Rb2Ag2CrS4 (space group P42/mcm) by ML-r2SCAN -> hole DOS effective mass 1.49 mₑ
ReCl4 (rhenium tetrachloride) (space group P2/c) by ML-r2SCAN+rVV10 -> hole DOS effective mass 9.5 mₑ